Estimates, from a fitted model

The ML-estimated bulk modulus shown by silver phosphide (Ag$_{3}$P) is 72 GPa. Recall that the ML-estimated thermal conductivity κ of Na2IrSe3 is 2.8 W m⁻¹ K⁻¹.